Machine-learning estimates, not calculations

[estimated HSE06] monoclinic HfO2, N_i-Ni_i complex (remark: shallow levels aren't counted): transition level above valence band (0/-1) = 3.36 eV
[ML-predicted HSE06] m-ZrO2, nearest-neighbor pair of interstitial F and Ba on the Zr site (remark: shallow levels aren't counted): transition level above valence band (0/-1) = 0.97 eV
[ML-estimated HSE06] hafnon (HfSiO4), indium in place of one hafnium atom next to tin replacing a silicon atom (remark: shallow levels aren't counted): ε(0/-1) referenced to the valence band edge = 0.63 eV
[surrogate HSE06] silicon, interstitial Fe directly beside one C atom in an interstitial position (remark: shallow levels aren't counted): 0/-1 ionization level above the VBM = 1.04 eV
[ML-HSE06] β-Ga2O3, Mg-on-Ga substitution paired with the Ca_Ga substitutional defect at nearest-neighbour distance (remark: shallow levels aren't counted): thermodynamic -1/-2 level above the valence band = 1.47 eV
[ML-HSE06] quartz (SiO2) (space group P3221), vacant Si site next to a Cr atom at an interstitial site (remark: shallow levels aren't counted): ε(-1/-2) above the valence band maximum = 5.01 eV
[ML-predicted HSE06] 2H-MoS2, Si_Mo-Ti_Mo pair (remark: shallow levels aren't counted): location of ε(-2/-3) above the valence band edge = 1.26 eV
[ML-HSE06] diamond, nearest-neighbour configuration of the Be interstitial and a single Na interstitial (remark: shallow levels aren't counted): transition level above valence band (+2/+1) = 1.98 eV